So the ML-estimated band gap E_g of Cs1.88Rb0.12NaInCl6 is 4.88 eV. Hi all, just a reminder that the ML-estimated band gap of La2CoGeO6 is 1.28 eV. We note that Ba2Sb2Te5 has an ML-estimated thermal conductivity of 0.78 W/(m K). By comparison, the ML-estimated band gap of CdAg2SiO4 is 2.3 electronvolts.